# Values estimated by a neural network for materials that may not exist (not first-principles results)

ML-r2SCAN run on KLa8 in I4/mmm, (100) surface finished: E_vac − EF = 2.63 eV
ML-r²SCAN+rVV10 run on CuSbSe in P213, (110) surface finished: E_vac − EF = 4.97 eV
ML-r²SCAN+rVV10 run on BaV2OTe2 in P4/mmm, (210) facet finished: E_vac − EF = 3.41 eV
ML-r2SCAN run on MgTi4N5 in Immm, (013) facet finished: E_vac − EF = 2.76 eV
ML-r2SCAN run on Hf2WCo9 in R-3m, (01-12) facet finished: E_vac − EF = 4.38 eV
ML-r2SCAN run on MnPd2 in Cmcm, (021) facet finished: E_vac − EF = 4.39 eV
ML-r2SCAN run on MgNbO3 in Pnma, (012) facet finished: E_vac − EF = 3.29 eV
ML-r²SCAN+rVV10 run on Y2ZnGa5Sn3Au4 in Pmmn, (102) surface finished: E_vac − EF = 4.23 eV
ML-r2SCAN run on MgSc in P4/mmm, (201) surface finished: E_vac − EF = 3.46 eV
ML-r2SCAN run on Ce6YO12 in R-3, (2-1-16) facet finished: E_vac − EF = 2.99 eV
ML-r²SCAN+rVV10 run on Ge3SbAs2 in P-3m1, (10-13) facet finished: E_vac − EF = 4.70 eV
ML-PBEsol run on Ba2Pt3Al in R-3m, (01-15) facet finished: E_vac − EF = 2.58 eV